Machine-learning estimates, not calculations

α-gallium mononitride, complex formed by a C-on-N substitution and a N self-interstitial by surrogate HSE -> association energy (energy cost of separating the pair) for C_N⁰ + Nᵢ⁺² → (C_N–Nᵢ)⁺² 3.02 eV
monoclinic zirconium(IV) oxide, complex formed by an I-on-O substitution and the Cu interstitial by ML-estimated HSE -> association energy (energy cost of separating the pair) for I_O⁺¹ + Cuᵢ⁺² → (I_O–Cuᵢ)⁺³ -0.06 eV
zinc-blende gallium monoarsenide, complex formed by an Al-on-Ga substitution and a Ta-on-Ga substitution by estimated HSE -> association energy (energy cost of separating the pair) for E_F at midgap 0 eV
4H-carborundum (space group P6₃mc, #186), complex formed by a Ge-on-C substitution and an Y-on-Si substitution by surrogate HSE -> association energy (energy cost of separating the pair) for Ge_C⁰ + Y_Si⁰ → (Ge_C–Y_Si)⁰ 0.36 eV